Rough figures, taken from calculations and perturbed at random.

According to approximate r2SCAN meta-GGA, the energy at the top of the highest solute-atom jump for Fe migration by the vacancy mechanism in La2O3 (P-3m1, hexagonal, on La's site, paired with a vacancy of La, charge -3, unpaired electrons: 5) equals 1.35 eV.
We consider diffusion of carbon-site sulfur via carbon vacancies in diamond-cubic C (Fd-3m, cubic, neutral charge state) (remark: The program warned of excitonic_instability at the lowest form or on the highest hop, so an electronic state may not be the lowest), for which the approximate r2SCAN meta-GGA energy at the top of the highest solute-atom jump is about 8.50 eV.
For reference, the approximate HSE06 hybrid DFT energy at the top of the highest solute-atom jump for diffusion of sulfur-site nitrogen via sulfur vacancies in bulk 2H-MoS2 (P63/mmc, hexagonal, 1+ charge state) (remark: In r2SCAN, at the highest saddle, a mostly empty level lies below the host's valence edge, so the defect may not quite hold this charge there) is 4.0 eV.
Result for diffusion of calcium-site beryllium via calcium vacancies in fluorite-type CaF2 (Fm-3m, cubic, 2- charge state), approximate HSE06 hybrid DFT level, energy at the top of the highest solute-atom jump: 0.6 eV.
In the case of Nb migration by the vacancy mechanism in ZrN (Fm-3m, rock-salt, on Zr's site, paired with a vacancy of Zr), the energy at the top of the highest solute-atom jump from approximate r2SCAN meta-GGA is 4.46 eV.
Note on diffusion of lanthanum-site zinc via lanthanum vacancies in hexagonal La2O3 (P-3m1, trigonal, 4- charge state) (remark: The guest and the vacancy have formal charges of one sign, so they may repel, and be kept together only by the definition): energy at the top of the highest solute-atom jump with approximate r2SCAN meta-GGA is about 0.92 eV.
If you need the energy at the top of the highest solute-atom jump for N migration by the vacancy mechanism in ZrSiO4 (I41/amd, zircon-type, on O's site, paired with a vacancy of O, charge -1) (remark: At the highest saddle the closed shell isn't the lowest electronic state), approximate r2SCAN meta-GGA gives about 4.43 eV.
Evaluating the energy at the top of the highest solute-atom jump for diffusion of oxygen-site fluorine via oxygen vacancies in α-quartz SiO2 (P3221, trigonal, 1+ charge state) (remark: r2SCAN's barrier changed by +0.31 eV from the smaller supercell to the larger, so it may not be converged in the cell's size; The r2SCAN search in 72 sites also met a path whose top is at only about 4.1 eV; At the highest saddle the closed shell isn't the lowest electronic state) with approximate r2SCAN meta-GGA gives about 5.2 eV.
In the case of diffusion of titanium-site tin via titanium vacancies in rock-salt TiN (Fm-3m, cubic), the energy at the top of the highest solute-atom jump from approximate r2SCAN meta-GGA is 2.58 eV.
The approximate r2SCAN meta-GGA energy at the top of the highest solute-atom jump for diffusion of rhodium-site manganese via rhodium vacancies in fcc Rh (Fm-3m, cubic) is 1.32 eV.
Entry for diffusion of cadmium-site indium via cadmium vacancies in zinc-blende CdTe (F-43m, cubic, 1- charge state): approximate HSE06 hybrid DFT energy at the top of the highest solute-atom jump = 1.31 eV.
Here the energy at the top of the highest solute-atom jump for F migration by the vacancy mechanism in Sc2O3 (Ia-3, bixbyite, on O's site, paired with a vacancy of O, charge +3) (remark: The guest and the vacancy have formal charges of one sign, so they may repel, and be kept together only by the definition) is given by approximate r2SCAN meta-GGA as 0.85 eV.
The approximate HSE06 hybrid DFT value of the energy at the top of the highest solute-atom jump for diffusion of yttrium-site germanium via yttrium vacancies in bixbyite Y2O3 (Ia-3, cubic, 2- charge state) is 2.10 eV.
Question: For Zn migration by the vacancy mechanism in Ta (Im-3m, bcc, on Ta's site, paired with a vacancy of Ta), what is the energy at the top of the highest solute-atom jump in approximate r2SCAN meta-GGA? Answer: about 1.03 eV.
Approximate HSE06 hybrid DFT predicts the energy at the top of the highest solute-atom jump for diffusion of aluminum-site boron via aluminum vacancies in zinc-blende AlAs (F-43m, cubic, 3- charge state) (remark: The lowest form's or the saddle's largest moves, in the smaller cell and then in HSE06, add up to over 0.8 Å, so HSE06's value is less sure) to be 3.0 eV.
Checked the approximate HSE06 hybrid DFT energy at the top of the highest solute-atom jump for B migration by the vacancy mechanism in SiC (P63mc, 4H, on Si's site, paired with a vacancy of Si, charge -2, unpaired electrons: 3) and got 3.14 eV.
In approximate r2SCAN meta-GGA, the energy at the top of the highest solute-atom jump associated with diffusion of aluminum-site zirconium via aluminum vacancies in fcc Al (Fm-3m, cubic) is 1.5 eV.
According to approximate r2SCAN meta-GGA, the energy at the top of the highest solute-atom jump for diffusion of germanium-site phosphorus via germanium vacancies in diamond-cubic Ge (Fd-3m, cubic, 1- charge state) (remark: At the lowest form or the saddle a carrier is only weakly bound, and spreads over much of the supercell) equals about 0.5 eV.
